Estimates for ideal, clean interfaces

{"compound": "Bi(0001)/N-terminated Ti3AlN(111) interface", "method": "ML-predicted r²SCAN+rVV10", "remark": "this method has passed no lab check, and failed one on pairs that react", "interfacial cleavage energy [J m-2]": 0.7}